| Crystal | Space group | Method | Bulk modulus [GPa] |
|---|---|---|---|
| Zr2V2GeSi | P4mm | ML-r²SCAN | 151 |